crystal, space group, functional, remark, highest optical phonon frequency at Γ [cm⁻¹]
Re2LiO5, C2/m, ML-hybrid DFT (HSE06), without LO-TO splitting, 837
CoCaTeO6, P312, ML-r²SCAN+U, without LO-TO splitting, 705
Ti2Mn3O7, Pm, ML-DFT (r2SCAN), without LO-TO splitting, 713
Cr3Nb2O8, C2/m, ML-r²SCAN+U, without LO-TO splitting, 742